Surrogate-model predictions

Task: estimate the estimated HSE06 result for a defect pair of an iron interstitial and a missing oxygen atom in cubic CeO$_2$ (remark: shallow levels aren't counted).
Answer: charge-state transition level (+1/0) referenced to the VBM 3.16 eV

Q: What does ML-predicted HSE06 give for a defect pair of interstitial gallium and a chlorine substitutional on nitrogen in hexagonal GaN (remark: shallow levels aren't counted)?
A: The charge-state transition level (+5/+3) referenced to the VBM is 1.35 eV.

Task: estimate the estimated HSE06 result for a defect pair of a substitutional magnesium impurity and a substitutional bismuth impurity in diamond (C) (remark: shallow levels aren't counted).
Answer: charge-state transition level (+1/0) referenced to the VBM 2.99 eV

Q: What does surrogate HSE06 give for a defect pair of a substitutional platinum impurity and a substitutional silver impurity in Si-I (remark: shallow levels aren't counted)?
A: The charge-state transition level (0/-1) referenced to the VBM is 0.62 eV.